Estimates for ideal, clean interfaces

| crystal | theory | ideal work of separation [J/m²] |
|---|---|---|
| SmRh(111)/NbSe₂(0001) | ML-predicted r2SCAN+rVV10 | 2.18 |